Please note that all values here are machine-learned estimates of the indicated method's results, not actual calculations or measurements. Some random noise has been added.

Property: pairing energy for neutral defects (> 0 is attractive); system: the B_Ge-Al_Ge complex in diamond-cubic germanium (Fd-3m, No. 227); ML-predicted HSE06 hybrid DFT value: about 0.5 eV.
For the O–Pt complex (O_i–Pt_Si) in zinc-blende SiGe (an ordered alloy), the Eb for neutral defects (> 0 is attractive) at the ML-predicted HSE06 hybrid DFT level of theory is about 0.2 eV.
Checked the ML-predicted HSE06 hybrid DFT overall binding energy for a complex of one vacancy and two Al and one In on adjoining lattice sites in Si (remark: all defects neutral) and got 4.1 eV.
Estimated complex binding energy (energy cost of separating the pair) for neutral defects for C on Ge's site next to Se on Si's site in zinc-blende SiGe (F-43m, an ordered alloy) (ML-predicted HSE06 hybrid DFT): 0.5 eV.
This section concerns a cobalt interstitial defect neighboring magnesium at the silicon position in zincblende Si0.5Ge0.5 (an ordered alloy), whose association energy (energy released on pairing) for neutral defects in ML-predicted HSE06 hybrid DFT is 1.63 eV.
Entry for Co on Si's site next to interstitial Fe in diamond cubic Si (Fd-3m): ML-predicted HSE06 hybrid DFT E_b for neutral defects (isolated defects minus complex) = about 2.2 eV.
System: interstitial titanium added to the vacancy-dopant cluster SeV in Ge; functional: ML-predicted HSE06 hybrid DFT; neutral-interstitial binding energy: about 2.7 eV.
Note on the Sc_Si–Mn_i pair in elemental silicon: pair binding energy (neutral defects, energy released on pairing) with ML-predicted HSE06 hybrid DFT is 2.04 eV.
The value we adopt for the ML-predicted HSE06 hybrid DFT binding energy (positive if bound) for neutral pair from neutral constituents of a complex of a Cr substitutional and a Na substitutional in α-germanium is about 1.8 eV.
For a system consisting of one zinc atom in an interstitial position attached to the dopant-decorated vacancy B4V in diamond-cubic Ge (No. 227) (remark: all defects neutral), the ML-predicted HSE06 hybrid DFT incremental interstitial binding energy is 4.2 eV.
In ML-predicted HSE06 hybrid DFT, the neutral-interstitial binding energy associated with one nitrogen atom in an interstitial position bound to a dopant-vacancy complex of composition Ga2V in α-Ge is about 4.19 eV.
